Rough figures, taken from calculations and perturbed at random.

According to approximate HSE06, the binding energy (positive if they attract) (Fermi level at the conduction band's bottom) for a vacancy–hafnium defect pair (Vac_Ga–Hf_Ga) in β-Ga₂O₃ (remark: Hf_Ga–v_Ga can rearrange into a lower defect; v_Ga can rearrange into a lower defect) equals about 1.2 eV.
We consider an oxygen–sulfur defect pair (Oᵢ–S_O) in quartz (SiO₂) (P3₂21, No. 154) (remark: S_O–O_i(+2) has rearranged away from the named sites; the host may rearrange around S_O–O_i(+2); S_O(+2) may not be converged; the host may rearrange around S_O(+2)), for which the approximate HSE06 binding energy (positive if they attract) (Fermi level at the valence band's top) is about 3.20 eV.
System: the MgAl₂S₄/MoₓW₁₋ₓS₂ (x = 0.5) vdW heterojunction (remark: this method failed a lab check: barrier for holes); functional: approximate r2SCAN+rVV10 with HSE06 band edges; hole barrier from the lower sheet into the upper: about 0.17 eV.
For Ge on Si's site next to interstitial H in alpha-quartz SiO2 (P3221), the approximate HSE06 binding energy (positive if they attract) (between neutral defects) is about 1.48 eV.
We report the approximate HSE06 migration barrier (along [0 0 1]) for interstitial tantalum diffusion in orthorhombic Si₂N₂O (Cmc2₁, No. 36, q = +2, unpaired electrons: 3) as about 0.94 eV.
The predicted migration barrier (in all three dimensions) for tungsten-vacancy-assisted migration of tungsten-site chromium in bcc W (Im-3m, No. 229) (remark: The final single points moved r2SCAN's barrier by +0.25 eV, so it depends on the k-points, or on which electronic state a run finds), using approximate r2SCAN, is about 1.9 eV.
Next is cubic CrN(100) contacted by hexagonal Pt₂B(0001) (remark: this method failed a lab check: a barrier's change between two metals on one substrate), where approximate r2SCAN+rVV10 with HSE06 band edges puts the electron barrier at 0.41 eV.
The migration barrier (along [0 1 0]) for oxygen-vacancy-assisted migration of oxygen-site nitrogen in β-Ga₂O₃ (C2/m, No. 12, q = -1), according to approximate r2SCAN, is 3.31 eV.
Approximate r2SCAN (VASP, on a learned potential's structure, coarse mesh, grain ang: 14, relaxed ang: 10) segregation energy per defect for a Σ13(510) GB in molybdenum with a substitutional sulfur solute at the expanded site: about -1.11 eV.
The approximate r2SCAN segregation energy (from the interior of Si) for B replacing Ge or Si at the interface between Ge and the Si(110) substrate (1.59×10¹⁴ atoms/cm²) is about -0.39 eV.
The short answer is that the approximate r2SCAN segregation energy (from the interior of Ge) for Si₀.₅Ge₀.₅ on Ge(001) with a substitutional Zn impurity (Ge or Si site) at the interface (1.55×10¹⁴ atoms/cm²) (remark: the alloy is an ordered stand-in) is 0.1 eV.
If approximate r2SCAN is used for Ba on Hf's site next to Ta on Hf's site in monoclinic HfO2 (P21/c), the resulting transition level above valence band (-2/-3) is about 4.7 eV.
We consider tetragonal Zr₃GeO₈(001)/orthorhombic Ca₂Sn(100), for which the approximate r2SCAN+rVV10 with HSE06 band edges conduction offset (film less substrate) is about 0.89 eV.
The approximate r2SCAN+rVV10 with HSE06 band edges result for the electron barrier from the lower sheet into the upper of the MgBr₂/MoTe₂ vdW heterojunction is about 1.71 eV.
